Properties predicted by machine learning for real and hypothetical materials

Crystal; Space group; Case; Theory; Result
P63mc AlN(0001)B on P21 Te2O5(001); -; -; ML-r²SCAN+rVV10 with HSE06 band edges; valence band step from Te₂O₅ to AlN 0.43 eV
TiWN; P4/nmm, No. 129; paired W-on-Ti and Ti-on-W antisites, charge: 0; ML-r2SCAN; formation energy of a pair of neighbouring anti-site defects 1.48 eV